Surrogate-model predictions for real and hypothetical materials.

| crystal | theory | remark | result |
|---|---|---|---|
| interface of KNbxSb1−xO3 (x = 0.5) with LaAlxSc1−xO3 (x = 0.25), coherently strained to (001)-oriented Sr0.5Ca0.5SnO3 | an ML model of a dielectric-dependent hybrid + SOC | this method failed a lab check | conduction-band offset (LaAl0.25Sc0.75O3 minus KNb0.5Sb0.5O3) 2.13 eV |
| interface of AgNbO3 with KxNa1−xNbO3 (x = 0.5), coherently strained to (001)-oriented LaAlO3 | an ML model of a dielectric-dependent hybrid + SOC | this method failed a lab check | conduction-band offset (K0.5Na0.5NbO3 minus AgNbO3) 0.09 eV |
| interface of LaAlxSc1−xO3 (x = 0.5) with PbTiO3, coherently strained to (001)-oriented SrTiO3 | an ML model of a dielectric-dependent hybrid + SOC | this method failed a lab check | conduction-band offset (PbTiO3 minus LaAl0.5Sc0.5O3) -2.89 eV |
| interface of KTaO3 with LaInxLu1−xO3 (x = 0.25), coherently strained to (001)-oriented BiScO3 | an ML model of a dielectric-dependent hybrid + SOC | this method failed a lab check | conduction-band offset (LaIn0.25Lu0.75O3 minus KTaO3) 2.81 eV |
| β-Al1.5Ga0.5O3/β-Al1.25In0.25Ga0.5O3 on β-Ga2O3(001) | an ML model of a dielectric-dependent hybrid + SOC | this method failed a lab check | conduction-band offset (β-Al1.25In0.25Ga0.5O3 minus β-Al1.5Ga0.5O3) -0.60 eV |
| interface of SrxCa1−xSnO3 (x = 0.5) with Ba0.5Sr0.5Zr0.75Sn0.25O3, coherently strained to (001)-oriented Sr0.5Ca0.5ZrO3 | an ML model of a dielectric-dependent hybrid + SOC | this method failed a lab check | conduction-band offset (Ba0.5Sr0.5Zr0.75Sn0.25O3 minus Sr0.5Ca0.5SnO3) 1.83 eV |
| interface of β-Al1.25In0.25Ga0.5O3 with β-(InxGa1−x)2O3 (x = 0.125), coherently strained to (001)-oriented β-Sc2O3 | an ML model of a dielectric-dependent hybrid + SOC | this method failed a lab check | conduction-band offset (β-In0.25Ga1.75O3 minus β-Al1.25In0.25Ga0.5O3) -0.83 eV |
| interface of LaxY1−xScO3 (x = 0.5) with LaGaxSc1−xO3 (x = 0.5), coherently strained to (001)-oriented K0.5Na0.5Ta0.75Nb0.25O3 | an ML model of a dielectric-dependent hybrid + SOC | this method failed a lab check | conduction-band offset (LaGa0.5Sc0.5O3 minus La0.5Y0.5ScO3) 0.27 eV |